Estimates for ideal, clean interfaces

1. C2/m MgV2O6(001) on Fm-3m CaF2(110): ML-predicted r2SCAN+rVV10 W_sep 0.4 J m-2
2. Ba2ZnSb2(010) covered by GaF3(10-14): ML-predicted r2SCAN+rVV10 W_sep 0.9 J m-2